Paired Zn-on-Mg and Mg-on-Zn antisites in ordered Mg<sub>0.6</sub>Zn<sub>0.4</sub> in P-3m1, trigonal (charge: 0) was studied in ML-r2SCAN+rVV10, where its total energy change on exchanging the positions of two nearby atoms equals 0.5 eV.
Within ML-r2SCAN+U, Mg<sub>2</sub>Cr<sub>3</sub>NiO<sub>8</sub> in Pbcn, orthorhombic is found to have a predicted electronic band gap of 0.7 eV.
Within ML-HSE06 + spin-orbit coupling, an In<sub>0.8125</sub>Ga<sub>0.1875</sub>As<sub>0.3125</sub>P<sub>0.6875</sub>/In<sub>0.25</sub>Ga<sub>0.75</sub>As<sub>0.25</sub>Sb<sub>0.75</sub> heterostructure, coherently strained to (110)-oriented GaSb (remark: this method failed a lab check) is found to have a valence band offset E<sub>v</sub>(In<sub>0.8125</sub>Ga<sub>0.1875</sub>As<sub>0.3125</sub>P<sub>0.6875</sub>) − E<sub>v</sub>(In<sub>0.25</sub>Ga<sub>0.75</sub>As<sub>0.25</sub>Sb<sub>0.75</sub>) of -0.6 eV.
the Y<sub>2</sub>TaTc<sub>2</sub>C<sub>3</sub> (112) surface in I4/mmm, tetragonal was studied in ML-DFT (r2SCAN), where its surface energy per unit area equals 1.8 J/m2.
an In(101) coating on Li<sub>2</sub>CO<sub>3</sub>(001) was studied in ML-r2SCAN+rVV10 with HSE06 band edges, where its electron Schottky barrier equals 3.3 eV.
Within ML-r2SCAN+rVV10, two-layer Bi<sub>2</sub>TeSe<sub>2</sub> (remark: this method failed a lab check) is found to have an interlayer separation energy of 0.29 J/m2.
the a-Si<sub>0.7</sub>Ga<sub>0.3</sub>O<sub>1.85</sub>/WSe<sub>2</sub> monolayer interface was studied in ML-r2SCAN with hybrid band edges (remark: a learned potential made the glass; this method failed a lab check), where its electron injection barrier equals 1.0 eV.
Within ML-hybrid DFT (HSE06), Rb<sub>3</sub>MnCl<sub>6</sub> in P2<sub>1</sub>/c, monoclinic is found to have a predicted electronic band gap of 1.8 eV.
V3B2 on GaN(000-1) was studied in ML-DFT (r2SCAN), where its interfacial energy γ equals 1.8 J/m2.
a Ni(001) coating on Ca-terminated CaTiO<sub>3</sub>(010) was studied in ML-r2SCAN+rVV10 with HSE06 band edges, where its electron Schottky barrier equals 1.0 eV.
Within ML-r2SCAN+rVV10 with HSE06 band edges, Fm-3m BaS(100) on Pnma ScAlO3(110) is found to have a valence band offset E<sub>v</sub>(BaS) − E<sub>v</sub>(ScAlO<sub>3</sub>) of 1.9 eV.
Within ML-DFT (r2SCAN), Y<sub>3</sub>Sc<sub>7</sub>Ir<sub>4</sub> in C2/m, monoclinic is found to have a predicted electronic band gap of 0.0 eV.
La<sub>2</sub>Sb on diamond(110) was studied in ML-DFT (r2SCAN), where its interfacial energy γ equals 3.6 J/m2.
Within ML-r2SCAN+rVV10, the Ta<sub>2</sub>TiCoC<sub>6</sub> (100) surface in Cmmm, orthorhombic is found to have an electron work function of 4.5 eV.
Within an ML model of a dielectric-dependent hybrid + spin-orbit coupling, a β-Al<sub>1.25</sub>In<sub>0.25</sub>Ga<sub>0.5</sub>O<sub>3</sub>/β-(Al<sub>0.125</sub>Ga<sub>0.875</sub>)<sub>2</sub>O<sub>3</sub> heterostructure, coherently strained to (010)-oriented β-Al<sub>0.5</sub>In<sub>0.5</sub>GaO<sub>3</sub> (remark: this method failed a lab check) is found to have a conduction band offset E<sub>c</sub>(β-Al<sub>0.25</sub>Ga<sub>1.75</sub>O<sub>3</sub>) − E<sub>c</sub>(β-Al<sub>1.25</sub>In<sub>0.25</sub>Ga<sub>0.5</sub>O<sub>3</sub>) of -0.5 eV.
Within ML-r2SCAN+rVV10, a-In–Ge–S (17 at.% In, 11 at.% Ge and 72 at.% S) (remark: a learned potential made the glass) is found to have an E of 22 GPa.